formula; symmetry; system; method; remark; result
C4H4Br4O4Pb3; No. 60; -; ML-r2SCAN+rVV10; -; electron effective mass 1.5 m0
amorphous Si24.4Al6.2Zr3.8O65.6; -; -; ML-r2SCAN+rVV10; a learned potential made the glass; elastic modulus 72 GPa
YIr2 on H-terminated diamond(110); -; -; ML-r2SCAN with HSE06 band edges; this method failed a lab check; Schottky barrier Φn 4.1 eV
amorphous Si85Hf15 oxide; -; -; ML-r²SCAN; a learned potential made the glass; εs 4.9
Fm-3m Ag(100) on I-42d AgGaSe2(101); -; -; ML-r2SCAN+rVV10 with HSE06 band edges; this method failed a lab check; Schottky barrier Φn 0.4 eV
non-crystalline SiAlPBOx (Si:Al:P:B = 39:33:15:13); -; -; ML-r2SCAN+rVV10; a learned potential made the glass; energy of formation ΔEf -2.9 eV/atom
CdSe; No. 186; N on the Se site (N_Se); ML-HSE; further charges may be stable; acceptor level (0/1−) above Ev 0.2 eV
Pb4Zr3TeO13; R3m; -; ML-r²SCAN; -; G-modulus 67 GPa
amorphous (Sn0.66Zr0.34)O2; -; -; ML-r2SCAN+rVV10; a learned potential made the glass; energy of formation ΔEf -2.4 eV/atom
CuGeO3; No. 185; -; ML-HSE; -; ε∞ 3.6
ClFRb; No. 139; -; ML-r²SCAN; -; ε∞ 2.5
GeMoZr; No. 62; (210) slab; ML-RPBE; -; RPBE adsorption energy of S -2.5 eV